ScZr₂N₃ (space group No. 71) | ML-DFT-r2SCAN | resistivity ρ at 300 K 13.0 μΩ-cm
Ag₂Au₆Zn₃ (space group No. 12) | ML-DFT-PBEsol | resistivity ρ at 300 K 7.6 μΩ-cm
Dy2Hg3Sc3 (space group Pmmm) | ML-DFT-r2SCAN | resistivity ρ at 300 K 57 μΩ-cm
Mg₂Rh₅InSi₂ (space group No. 127) | ML-DFT-r2SCAN | resistivity ρ at 300 K 18.0 μΩ-cm
EuAlSn₂ (space group No. 63) | ML-DFT-PBEsol | resistivity ρ at 300 K 38.8 μΩ-cm
Zr₅As₄ (space group No. 160) | ML-DFT-r2SCAN | resistivity ρ at 300 K 115 μΩ-cm
SiTc₂SnW₁₆ (space group No. 123) | ML-DFT-r2SCAN | resistivity ρ at 300 K 19.4 μΩ-cm
Tl₄BiSbPb₂ (space group No. 123) | ML-DFT-r2SCAN | resistivity ρ at 300 K 50 μΩ-cm
NaHfSc₇N₃ (space group No. 5) | ML-DFT-PBEsol | resistivity ρ at 300 K 69 μΩ-cm
Y3Ge2Bi5As2S (space group R-3) | ML-DFT-r2SCAN | resistivity ρ at 300 K 53 μΩ-cm
Fe₄Ga₂N (space group No. 12) | ML-DFT-r2SCAN | resistivity ρ at 300 K 54 μΩ-cm
CaPb (space group P4/mmm) | ML-DFT-PBEsol | resistivity ρ at 300 K 17.8 μΩ-cm
PrCo₃B₂ (space group No. 191) | ML-DFT-r2SCAN | resistivity ρ at 300 K 22.7 μΩ-cm
Ba₂LaSc₆ (space group No. 194) | ML-DFT-r2SCAN | resistivity ρ at 300 K 174 μΩ-cm
SrNiGa4 (space group Cmcm) | ML-DFT-r2SCAN | resistivity ρ at 300 K 22.6 μΩ-cm
Y₃MgAl (space group No. 156) | ML-DFT-r2SCAN | resistivity ρ at 300 K 89 μΩ-cm
Ca₂YIrO₆ (space group No. 225) | ML-DFT-PBEsol | resistivity ρ at 300 K 88 μΩ-cm
Y₂C (space group No. 227) | ML-DFT-r2SCAN | resistivity ρ at 300 K 54 μΩ-cm
CaHf₃ScP₂ (space group No. 157) | ML-DFT-r2SCAN | resistivity ρ at 300 K 68 μΩ-cm
CuHg₂ (space group No. 74) | ML-DFT-PBEsol | resistivity ρ at 300 K 15.0 μΩ-cm
Lu₂FeC₄ (space group No. 72) | ML-DFT-r2SCAN | resistivity ρ at 300 K 64 μΩ-cm
Sc₅PtGa₄ (space group No. 123) | ML-PBEsol + SOC | resistivity ρ at 300 K 38.7 μΩ-cm
K₄Ti₅Mo₁₅N₂₇ (space group No. 164) | ML-DFT-r2SCAN | resistivity ρ at 300 K 81 μΩ-cm
Ni₂ZnGe₅ (space group No. 123) | ML-DFT-PBEsol | resistivity ρ at 300 K 16.7 μΩ-cm